W2Sn3Ti4Sc2N6 [Pm, #6] by ML-r2SCAN => predicted band-gap energy 0.0 eV
In(101) on CaCO3(10−14) (calcite structure) by ML-r2SCAN+rVV10 with HSE06 band edges => φ_Bn 3.3 eV
β-Al0.75Ga1.25O3/β-In0.5Ga1.5O3 on β-Al1.25In0.5Ga0.25O3(−201) by an ML model of a dielectric-dependent hybrid+SOC (remark: this method failed a lab check) => barrier height for holes going from β-Al0.75Ga1.25O3 to β-In0.5Ga1.5O3 -0.4 eV
a-(Al2O3)0.583(SiO2)0.333(Li2O)0.083 by ML-r2SCAN+rVV10 (remark: a learned potential made the glass) => elastic modulus (E) 123 GPa
1L MoS2 supported on Mg(0001) by ML-r2SCAN+rVV10 => unrelaxed separation energy per unit area 0.6 J/m^2
amorphous SiO2/HfO2 with a mixed-oxide dipole layer (50% Ge, 50% Sn) by ML-r2SCAN (remark: a learned potential made the glass; this method failed a lab check; the HfO2 is largely crystalline) => Vth change -0.06 V
Zn0.5625Cd0.4375Se/In0.0625Al0.4375Ga0.5P0.75Sb0.25 on ZnSe(001) by ML-HSE06+SOC (remark: this method failed a lab check) => barrier height for electrons going from Zn0.5625Cd0.4375Se to In0.0625Al0.4375Ga0.5P0.75Sb0.25 0.5 eV
ZnP2IrPd12Pt2 [R-3m, #166] by ML-r2SCAN => B_0 191 GPa
hafnium (Hf) [P63/mmc, #194], isolated Mo solute atom by ML-r2SCAN => E_sol relative to the pure solute element 1.2 eV
LuZnSn [P63/mmc] by ML-r2SCAN => room-temperature resistivity 25 micro-ohm cm
amorphous Ge42Te46S12 by ML-r2SCAN+rVV10 (remark: a learned potential made the glass) => formation energy E_f 0.0 eV per atom
HfRh3 on AlGaN2(10-10) by ML-r2SCAN => interfacial energy σ 1.6 J/m^2
gold in titanium at 500 K by ML-r2SCAN => GB segregation free energy -0.3 eV
C7H6FNO4 [C2/c, #15] by ML-r2SCAN+rVV10 => G 7 GPa
amorphous In77Sn16As7 oxide by ML-r2SCAN+rVV10 (remark: a learned potential made the glass) => elastic modulus (E) 108 GPa
a-(Al2O3)0.274(SiO2)0.459(CaO)0.217(TiO2)0.051 by ML-r2SCAN+rVV10 (remark: a learned potential made the glass) => material density 2.8 g/cm³